Estimates, from a fitted model

For each compound: ML-estimated elastic stiffness constant C13 [GPa]; ML-estimated formation enthalpy [eV/atom]
Be2TbO4 is 90 -3.29
YbSiO3 is 69 -3.36
PbMnF6 is 30 -2.45
KYSe2 is 22 -2.02
CScSi4N7 is 100 -1.18
GaO is 61 -1.99
AgPrS3 is 49 -1.28
PbNi6Te10 is 37 -0.24